Estimated by a model fitted to DFT

{"formula": "monoclinic HfO2", "sg": "P21/c", "case": "Be on Hf's site next to interstitial Be", "xc": "surrogate DFT-HSE06", "association energy (EF at midgap, > 0 is attractive) [eV]": 2.59}
{"formula": "4H-carborundum", "case": "Zn_{C}-Cl_{C} associate", "xc": "estimated DFT-HSE06", "association energy ((Cl_{C}-Zn_{C}) (q = +2) formed from Cl_{C} (q = +3) + Zn_{C} (q = -1), > 0 is attractive) [eV]": 1.73}